* NbTe4(100) [P4/mcc]/ZrRu(100) [Pm-3m] junction: ML-r2SCAN+rVV10 (remark: this method failed a lab check) ideal work of separation (W_sep) 2.62 J m-2
* La2O2Te (lanthanum oxytelluride) (space group P6_3/mmc): ML-r2SCANh low-frequency dielectric constant 16.7
* Ru(0001) on YF3(001) (β-YF3 structure): ML-r2SCAN+rVV10 with HSE06 band edges φ_Bn 4.31 eV
* InAs–In0.125Ga0.875As0.4375Sb0.5625 heterointerface (substrate: InP(001)): ML-HSE06 + spin-orbit coupling (remark: this method failed a lab check) ΔE_c (In0.125Ga0.875As0.4375Sb0.5625 relative to InAs) 0.61 eV
* YbCuF5 (space group R3): ML-r2SCAN+U electron effective mass 34 m₀
* La2Te3 (lanthanum(III) telluride) (space group Pnma): ML-r2SCAN+rVV10 electron effective mass 0.43 m₀
* ThO2(110)–CoAl(110) interface: ML-r2SCAN+rVV10 (remark: this method failed a lab check) separation work 1.10 J m-2
* Cr8Pd23HfO32 (space group I-4m2), (101) surface: ML-r²SCAN E_surf 1.41 J m-2
* Zr2TiSi2 (space group P4/mbm), (101) surface: ML-r²SCAN E_surf 2.13 J m-2
* KI(100) [Fm-3m]/Nb5Ge3(101) [I4/mcm] junction: ML-r2SCAN+rVV10 (remark: this method failed a lab check) ideal work of separation (W_sep) 0.72 J m-2
* MgZn3Si3Pd2O12 (space group Cmc2_1): ML-HSE06 predicted band gap E_g 3.26 eV
* proustite silver thioarsenite: ML-r²SCAN clamped-ion dielectric permittivity ε(∞) 7.61
* Ca15OsO16 (space group Im-3m): ML-r²SCAN formation enthalpy -3.01 eV/atom
* ErFe2Ga2C (space group P4/mmm): ML-r²SCAN Drude plasma frequency 2.80 eV
* LaPd2Te2 (space group I4/mmm): ML-r²SCAN room-temperature resistivity 84 uOhm cm
* InGaP2(001)–ScAg4 interface: ML-r2SCAN with HSE06 band edges (remark: this method failed a lab check) φ_Bn 0.59 eV